Estimates for ideal, clean interfaces

estimated r2SCAN+rVV10 predicts that Ag(110) on a monoclinic Al2O3(100) substrate (remark: this method failed a lab check: work of separation) has a work of separation of 0.6 J/m². estimated r2SCAN+rVV10 gives Pm-3m Ti3InN(111) on P-31c Ti6O(0001) a work of separation of 4.8 J/m². estimated r2SCAN+rVV10 gives cubic La(100) on a ScB2(0001) substrate a work of separation of 4.3 J/m². estimated r2SCAN+rVV10 predicts that Mo3Si(111) on a TbN(100) substrate (remark: this method failed a lab check: work of separation) has a work of separation of 2.9 J/m². estimated r2SCAN+rVV10 predicts that PtSi(100) on a Cu2O(111) substrate (remark: this method failed a lab check: work of separation) has a work of separation of 2.2 J/m². estimated r2SCAN+rVV10 gives HoTl(110) on a Cu3Sn(100) substrate a work of separation of 2.1 J/m². estimated r2SCAN+rVV10 predicts that Pb2ZrTiO6(110) [perovskite (100)] on a Cu2ZnSnSe4(100) substrate has a work of separation of 0.4 J/m². estimated r2SCAN+rVV10 predicts that Cs2PtC2(11-20) on an InBO3(10-11) substrate has a work of separation of 1 J/m². estimated r2SCAN+rVV10 predicts that InSb(110) on a Na2O(110) substrate has a work of separation of 0.8 J/m². estimated r2SCAN+rVV10 predicts that P2O5(100) on a LiZnP(110) substrate has a work of separation of 0.5 J/m². estimated r2SCAN+rVV10 predicts that YB4(001) on a Sr(10-10) substrate has a work of separation of 3.4 J/m². estimated r2SCAN+rVV10 predicts that LaRh(010) on a monoclinic HfO2(111) substrate (remark: this method failed a lab check: work of separation) has a work of separation of 1.2 J/m². estimated r2SCAN+rVV10 predicts that the interface between Au(111) and Sr2TiO4(001) (K2NiF4 type) (remark: this method failed a lab check: a work of adhesion's change between two substrates) has a work of separation of 0.8 J/m². estimated r2SCAN+rVV10 predicts that cubic SrZrO3(100) on a Ba2CaWO6(001) substrate has a work of separation of 2.7 J/m². estimated r2SCAN+rVV10 gives Cc Ga2Se3(010) on F-43m YNiSb(110) a work of separation of 1.5 J/m². estimated r2SCAN+rVV10 gives PdCoO2(0001) on a VIr3(111) substrate a work of separation of 5.7 J/m². estimated r2SCAN+rVV10 gives NiGe(001) on a MgB2(10-10) substrate a work of separation of 2.7 J/m². estimated r2SCAN+rVV10 predicts that Be(0001) on an Y2C3(110) substrate has a work of separation of 2.4 J/m². estimated r2SCAN+rVV10 predicts that TaSi2(0001) on a SrHg(110) substrate has a work of separation of 2 J/m². estimated r2SCAN+rVV10 predicts that Fe3C(110) on a PtSi(101) substrate has a work of separation of 3 J/m². estimated r2SCAN+rVV10 predicts that F-43m BeTe(111)B on Fm-3m Li2S(111) has a work of separation of 0.7 J/m². estimated r2SCAN+rVV10 gives Fd-3m LaPt2(110) on P6/mmm ScB2(0001) a work of separation of 4.1 J/m². estimated r2SCAN+rVV10 gives Ni3Ge(110) on a SrBi2O4(100) substrate (remark: this method failed a lab check: work of separation) a work of separation of 1.5 J/m². estimated r2SCAN+rVV10 predicts that IrSi(011) on a CrB(010) substrate has a work of separation of 3.9 J/m². estimated r2SCAN+rVV10 gives FeF2(001) on a Ba4Sb2O(001) substrate a work of separation of 1.4 J/m². estimated r2SCAN+rVV10 predicts that Fm-3m Ac(110) on P4/mmm Ba2Nb5O9(001) has a work of separation of 2.2 J/m². estimated r2SCAN+rVV10 gives tetragonal BaTiO3(100) on a CaZn2P2(10-11) substrate a work of separation of 1.2 J/m². estimated r2SCAN+rVV10 predicts that Pt(110) on a Zr(10-10) substrate has a work of separation of 6.2 J/m². estimated r2SCAN+rVV10 gives V(110) on a NbSe3(001) substrate a work of separation of 3.4 J/m². estimated r2SCAN+rVV10 predicts that Pm-3m PrCd(100) on Fm-3m YSb(100) has a work of separation of 1.4 J/m². estimated r2SCAN+rVV10 gives La3TaO7(100) on a Cu3VS4(100) substrate a work of separation of 1.3 J/m². estimated r2SCAN+rVV10 predicts that V5Si3(100) on an InBi(001) substrate has a work of separation of 2.3 J/m².